RhVNbAu [P4mm, no. 99] by ML-r2SCAN → absorption of a small sphere in water (400 to 700 nm) 9.9 μm²/μm³
Ba2PdGa2 [C2/m, no. 12] by ML-r2SCAN → absorption of a small sphere in water (400 to 700 nm) 28.3 μm²/μm³
Ga3Rh6In5 [P-421m, no. 113] by ML-r2SCAN → absorption of a small sphere in water (400 to 700 nm) 19.9 μm²/μm³
Rh2GaAu [Pmc21] by ML-r2SCAN → absorption of a small sphere in water (400 to 700 nm) 15.6 μm²/μm³
Pd2ZrIn [P4/mmm, no. 123] by ML-r2SCAN → absorption of a small sphere in water (400 to 700 nm) 16.6 μm²/μm³
BaCaSn4 [P4/mmm, no. 123] by ML-r2SCAN → absorption of a small sphere in water (400 to 700 nm) 18.3 μm²/μm³
V4ZnRu3 [Pmmm, no. 47] by ML-r2SCAN → absorption of a small sphere in water (400 to 700 nm) 7.77 μm²/μm³
Zr2TaTi2Si3 [I4/mcm] by ML-r2SCAN → absorption of a small sphere in water (400 to 700 nm) 13.8 μm²/μm³
RhGa5Al4 [I4, no. 79] by ML-r2SCAN → absorption of a small sphere in water (400 to 700 nm) 7.94 μm²/μm³
Y3ZrAg4 [P4/mmm, no. 123] by ML-r2SCAN → absorption of a small sphere in water (400 to 700 nm) 29.0 μm²/μm³
YTaCo4Ca4 [P4/mmm, no. 123] by ML-r2SCAN → absorption of a small sphere in water (400 to 700 nm) 19.5 μm²/μm³
Sc5Sb4As [I4/mmm, no. 139] by ML-r2SCAN → absorption of a small sphere in water (400 to 700 nm) 12.4 μm²/μm³
Ti4Fe5Si [P-3m1, no. 164] by ML-r2SCAN → absorption of a small sphere in water (400 to 700 nm) 8.00 μm²/μm³
Y2HfPt7P3 [I-4m2] by ML-r2SCAN → absorption of a small sphere in water (400 to 700 nm) 12.8 μm²/μm³
La2Rh5GeB2 [P4/mbm, no. 127] by ML-r2SCAN → absorption of a small sphere in water (400 to 700 nm) 12.8 μm²/μm³
Ca7Ga2Cu7Ge10 [Pmm2, no. 25] by ML-r2SCAN → absorption of a small sphere in water (400 to 700 nm) 14.4 μm²/μm³